P-doped Cu at 550 K
functional: ML-DFT (r2SCAN)
free energy of segregation to grain boundaries: -0.9 eV

Sr2Sc4Al3RuO15 (P-6m2)
functional: ML-hybrid DFT (HSE06)
estimated band gap: 2.4 eV